A fitted model's guesses (not first-principles results):

We ran ML-r²SCAN on monoclinic VAl₁₂ (space group #11) and found that its E_coh with spin-orbit coupling is 3.7 eV per atom.
We ran ML-r2SCAN+U+rVV10 on orthorhombic Tl₁₆V₁₁Cl₄₄ (space group #71) and found that its largest site-resolved magnetic moment is 2.4 μB.
When a film of I4₁/amd YSi₂(103) on Fd-3m ZrMo₂(111) is calculated with ML-r2SCAN+rVV10, the Φ(YSi₂) − Φ(ZrMo₂) is -0.2 eV.
When orthorhombic Ti₂Mo₃Si₃ (space group #72) is calculated with ML-r²SCAN, the first (lowest) plasmon energy is 21 eV.
We ran ML-r2SCAN + spin-orbit coupling on Fr3Rb5Hg4Br10F6 (space group R-3m) and found that its coefficient α of the SOC-induced valence-band spin splitting is 0.000 eV Å.
We ran ML-r²SCAN on rhombohedral BaAlBO₄ (space group #146) and found that its vibrational free energy F_vib at T = 600 K is -11 meV per atom.
When interstitial sulfur (Sᵢ) in tetragonal CdBeS₂ (space group #115) (in the growth limit that most favours this defect) is calculated with ML-r2SCAN with HSE06 band edges (remark: further charges may be stable), the formation energy (charge -1, Fermi level at VBM) is 4.6 eV.
When orthorhombic La₂Co₂Hf (space group #71) is calculated with ML-r²SCAN, the crystal binding energy relative to isolated atoms is 4.8 eV per atom.
We ran ML-r2SCAN + spin-orbit coupling on monoclinic YAs₁₅O₂₄ (space group #6) and found that its coefficient α of the SOC-induced valence-band spin splitting is 0.072 eV Å.
We ran ML-HSE06 + spin-orbit coupling on the interface of AlₓGa₁₋ₓAs (x = 0.625) with GaAs₁₋ₓPₓ (x = 0.25), coherently strained to (001)-oriented GaAs and found that its predicted band gap of GaAs₀.₇₅P₀.₂₅ is 1.5 eV.
When Au4Pt4Sn (space group C2/m) is calculated with ML-r²SCAN, the hydrostatic bulk modulus is 186 GPa.
When Ge3MoO6 (space group Pmn21) is calculated with ML-r2SCAN+U, the C33 is 86 GPa.
When trigonal Ba₃B₂ZrO₈ (space group #164) is calculated with ML-HSE, the birefringence δ is 0.04.
We ran ML-r²SCAN on monoclinic Ba₂AgAuO₄ (space group #12) and found that its highest LO phonon frequency at Γ is 606 cm-1.
When tetragonal ScNi₂As₂ (space group #129) is calculated with ML-r²SCAN, the reflectivity at 450 nm is 51 %.
We ran ML-r²SCAN on ZrPAs (space group P4/nmm) and found that its (ρλ)_max (worst transport axis) is 70 ×10⁻¹⁶ Ω m².
We ran ML-r²SCAN on tetragonal ThMgSn₂PdPt (space group #123) and found that its ε1 at 633 nm is 3.
We ran ML-r2SCAN and HSE06 on CdTeO3 (space group P21/c) and found that its real part of the refractive index is 2.0.
We ran ML-r²SCAN on Rb7Ca14Ag3Te2Cl36 (space group I4/mcm) and found that its r2SCAN gap without SOC is 1.9 eV.
When a (131)-oriented surface of orthorhombic Sr₃C₃H₂ (space group #63) is calculated with ML-r²SCAN, the half the trace of the surface stress tensor (tensile positive) is 0.4 N/m.
When rhombohedral CaNb₂Tl₂SO₉ (space group #146) (at 300 kelvin) is calculated with ML-r²SCAN, the frequency below which phonons contribute 90% of κL is 346 cm-1.
When In2TcCl3F3 (space group Amm2) is calculated with ML-r²SCAN, the valence-band density-of-states effective mass is 1.4 m₀.
We ran ML-r2SCAN+U on Mg2CrF6 (space group Pmmm) and found that its Curie–Weiss temperature is 6 K.
We ran ML-r2SCAN+rVV10 on tetragonal CoBaS₂ (space group #115) and found that its fractional change in magnetic moment per fractional change in volume is 0.2.